{"compound": "amorphous Si34Ti38H28 at 2.085 g/cm³", "method": "ML-r2SCAN+rVV10", "remark": "a learned potential made the glass", "formation energy [eV/atom]": -0.29}